Calculated results with some random noise added

Formula; Symmetry; Case; Theory; Remark; Result
beta-Ga2O3; C2/m; fluorine incorporated on the oxygen sublattice paired with iron incorporated on the gallium sublattice; approximate HSE; -; E_bind for Fermi level at the host's own trapped hole's level (> 0 is attractive) -0.27 eV
monoclinic ZrO2; -; hafnium incorporated on the zirconium sublattice paired with scandium incorporated on the zirconium sublattice; approximate HSE; -; E_bind for Fermi level in the middle of the gap (> 0 is attractive) -0.38 eV
sapphire (Al2O3); -; carbon incorporated on the oxygen sublattice paired with germanium incorporated on the aluminum sublattice; approximate HSE; "C_O–Ge_Al(+7) can rearrange into a lower defect; C_O–Ge_Al(+7) is lower with its parts further apart; C_O–Ge_Al(+7) may not be converged; the host may rearrange around C_O–Ge_Al(+7); C_O(+6) may not be converged"; E_bind for C_O^{+6} + Ge_Al^{+1} → (C_O-Ge_Al)^{+7} (> 0 is attractive) -3.44 eV
HfO2; Pca21; titanium incorporated on the hafnium sublattice paired with zirconium incorporated on the hafnium sublattice; approximate HSE; the host may rearrange around Ti_Hf(+2); E_bind for Ti_Hf^{+2} + Zr_Hf^{0} → (Ti_Hf-Zr_Hf)^{+2} (> 0 is attractive) -0.38 eV
wurtzite ZnO; P63mc; silver incorporated on the zinc sublattice paired with an oxygen vacancy defect; approximate HSE; -; E_bind for Fermi level in the middle of the gap (> 0 is attractive) 1.94 eV
diamond cubic Si; Fd-3m; Au on Si's site next to interstitial Si; approximate HSE; -; E_bind for Fermi level at the conduction band minimum (> 0 is attractive) 2.68 eV
wurtzite AlN; -; carbon incorporated on the nitrogen sublattice paired with an aluminum vacancy defect; approximate HSE; "C_N–v_Al can rearrange into a lower defect; v_Al can rearrange into a lower defect"; E_bind for C_N^{-1} + v_Al^{-2} → (C_N-v_Al)^{-3} (> 0 is attractive) -0.18 eV